AgMg2AlTe4 [Pmn21] by ML-r2SCAN => electronic part of the relative permittivity at the r²SCAN level 6.05
Sr2TiGe2O8 [P4bm] by ML-r2SCAN => electronic part of the relative permittivity at the r²SCAN level 3.23
BaSn2BiSb [Cc] by ML-HSE06 => high-frequency dielectric constant 23.1
CdZn3S4 [Pmn21] by ML-r2SCAN => high-frequency dielectric constant 5.42
VSn4W2Se5S12 [P222] by ML-HSE06 => high-frequency dielectric constant 6.23
SiPo3O8 [Ia-3] by ML-HSE06 => high-frequency dielectric constant 4.89
CuBe2GaS4 [I-42m] by ML-HSE06 => high-frequency dielectric constant 5.56
MgPt4S5 [R3m] by ML-HSE06 => high-frequency dielectric constant 8.9
BaCo3(P2O7)2 [P21/c] by ML-HSE06 => high-frequency dielectric constant 2.91
AsSbO4 [Pbcn] by ML-r2SCAN => electronic part of the relative permittivity at the r²SCAN level 4.10
Mg2ScSbO6 [R3] by ML-r2SCAN => high-frequency dielectric constant 3.66
Al4Ge3B2S12 [P4/mmm] by ML-r2SCAN => electronic part of the relative permittivity at the r²SCAN level 6.36
Al5As3S3 [P21] by ML-r2SCAN and r2SCAN+rVV10 => high-frequency dielectric constant 6.25
SrNiInF7 [Cmmm] by ML-r2SCAN => electronic part of the relative permittivity at the r²SCAN level 2.26
YDyS3 [Pnma] by ML-r2SCAN => high-frequency dielectric constant 6.88
CH3N5OZn [Pbcm] by ML-r2SCAN => high-frequency dielectric constant 2.90
YMn6Cr3BiO21 [Cm] by ML-r2SCAN => high-frequency dielectric constant 7.51
InAl7Sb8 [F-43m] by ML-r2SCAN => electronic part of the relative permittivity at the r²SCAN level 10.7
Ba3SrNb2O9 [P63/m] by ML-r2SCAN => high-frequency dielectric constant 3.82
La3TeO6Cl3 [Cmc21] by ML-HSE06 => high-frequency dielectric constant 3.64
YScV2O8 [I-4m2] by ML-r2SCAN => high-frequency dielectric constant 4.42
Sc7Mn7ZnAg2O23 [C2] by ML-HSE06 => high-frequency dielectric constant 4.77
Pb5TeS4 [I4/m] by ML-r2SCAN => electronic part of the relative permittivity at the r²SCAN level 15.7
ScGaO3 [P-62c] by ML-PBE0 => high-frequency dielectric constant 3.74